Estimates, from a fitted model

For each compound: ML-estimated Debye temperature θ_D [K]; ML-estimated bulk modulus K [gigapascals]; ML-estimated modulus of rigidity [GPa]
GdLuPd₂: 204 90 32.5
Ho₃Pt₄: 221 140 45.7
CuPt₂Se₂: 213 120 31.8
W₀.₉₃Re₀.₀₇: 383 330 164
Tb₆FeH₈PBrO₃: 347 90 48.0
LaRh5: 316 160 71
LaGe₂Rh₂: 314 110 63
Cd₀.₇₅Co₀.₂₅: 230 80 33.1